# Learned estimates of DFT results for known or invented materials (not simulated directly)

crystal	symmetry	theory	refractive index extrapolated to infinite wavelength
Ba2Ge2O7Zn	P212121, orthorhombic	ML-r2SCAN shifted to the HSE06 gap	1.75
Li3Ga2SbO6	C2/m	ML-r2SCAN+U shifted to the HSE06 gap	2.05
As2H21PZn15	P-1, triclinic	ML-r2SCAN+rVV10 shifted to the HSE06 gap	2.27
ClGaTe	Pmn21, orthorhombic	ML-r2SCAN shifted to the HSE06 gap with spin–orbit coupling	2.41
C12H34Cl2S2O2	I-4m2, tetragonal	ML-r2SCAN+rVV10 shifted to the HSE06 gap	1.60
Cs2KGdCl6	Fm-3m	ML-r2SCAN+rVV10 shifted to the HSE06 gap	1.587
Ca6CoNb3O18Rh2	P-1, triclinic	ML-r2SCAN+U shifted to the HSE06 gap	2.30
libethenite-type HO5PZn2	-	ML-r2SCAN+U shifted to the HSE06 gap	1.66
CrF4	P21/c, monoclinic	ML-r2SCAN+U+rVV10 shifted to the HSE06 gap	1.71
CaMgS4Si	P21/m, monoclinic	ML-r2SCAN+rVV10 shifted to the HSE06 gap	2.19
Sr2InCrTe5	Cmc21	ML-r2SCAN+rVV10 shifted to the HSE06 gap	3.13
AgRbSSe2Zr	P21/m, monoclinic	ML-r2SCAN+rVV10 shifted to the HSE06 gap	2.67
Ba7Si(BO3)6	Fdd2	ML-r2SCAN shifted to the HSE06 gap	1.72
As2Hg	P21/c, monoclinic	ML-r2SCAN+rVV10 shifted to the HSE06 gap	3.88
Cs3Li4RbTe12Th4	P1, triclinic	ML-r2SCAN+rVV10 shifted to the HSE06 gap	2.50
Co2Cs2O4Zn	C2/m, monoclinic	ML-r2SCAN shifted to the HSE06 gap	1.90
LiSe4Y	P4/nbm, tetragonal	ML-r2SCAN+rVV10 shifted to the HSE06 gap	2.82
LaUBO6	P21	ML-r2SCAN shifted to the HSE06 gap	1.93
C4H6LiO5	Pmn21, orthorhombic	ML-r2SCAN+rVV10 shifted to the HSE06 gap	1.552
BaNiBe2(BO3)2F2	P-3	ML-r2SCAN shifted to the HSE06 gap	1.66
Ge2H4NOSi2	P-1, triclinic	ML-r2SCAN+rVV10 shifted to the HSE06 gap	2.20
Sn	I-43m	ML-r2SCAN shifted to the HSE06 gap	4.73
ordered Li2Te0.5S0.5	P4/mmm, tetragonal	ML-r2SCAN shifted to the HSE06 gap	2.11
CrHo3Li4MoO11	P-1, triclinic	ML-r2SCAN shifted to the HSE06 gap	2.03
FeLiO6Se2	Pnma, orthorhombic	ML-r2SCAN+U shifted to the HSE06 gap	1.97
FLaTe	Pnma, orthorhombic	ML-r2SCAN+rVV10 shifted to the HSE06 gap	2.59
Ag2AlInSSe3	P1, triclinic	ML-r2SCAN shifted to the HSE06 gap	2.51
SrBe2V2Pb2Cl2O9	C2/m	ML-r2SCAN+rVV10 shifted to the HSE06 gap	2.06
K4OS10V2	Pca21, orthorhombic	ML-r2SCAN+rVV10 shifted to the HSE06 gap	2.24
Gd7HfCu8Sn8O32	P1	ML-r2SCAN+U shifted to the HSE06 gap	2.14
MgMn2O4	Cm	ML-r2SCAN+U shifted to the HSE06 gap	2.19
GdLiMo2O8	Pbcn, orthorhombic	ML-r2SCAN shifted to the HSE06 gap	2.05